None of the values below was calculated or measured; each is a machine-learned estimate of what the named method would yield. Some random noise has been added.

The ML-estimated r2SCAN meta-GGA prediction for the solute segregation energy (energy with the dopant at its preferred interface site less that with it in the semiconductor) of an extra Pt atom between lattice sites at the junction of LaPd₃ and Si(100) (remark: an idealized interface) is about -2.8 eV.
Based on ML-estimated r2SCAN meta-GGA, the minimum segregation energy (interface minus semiconductor interior, at the most favourable site) for an interstitial Co atom at an interface site in the HfSi₂/Ge(100) stack (remark: an idealized interface) is estimated at -2.52 eV.
In the case of the Nb_i defect at the Al₂Mg₂O₅/Si(100) interface (remark: an idealized interface; a learned potential made the glass), the interfacial segregation energy (energy at the preferred interface site, taking the semiconductor interior as zero) from ML-estimated r2SCAN meta-GGA is about -0.41 eV.
Evaluating the interfacial segregation energy (energy at the preferred interface site, taking the semiconductor interior as zero) for the Zn_Si substitutional defect sitting between the Au film and the SiGe(100) surface (remark: an idealized interface) with ML-estimated r2SCAN meta-GGA gives -1.06 eV.
Evaluating the interface segregation energy for an interstitial S atom sitting between the Re film and the Si(110) surface (remark: an idealized interface) with ML-estimated r2SCAN meta-GGA gives -1.8 eV.
Going by ML-estimated r2SCAN meta-GGA, the interface segregation energy (lowest-energy interface site minus semiconductor bulk site) for an interstitial Au atom at the interface of Si(111) with an overlayer of IrGe (remark: an idealized interface) should be about -2.2 eV.
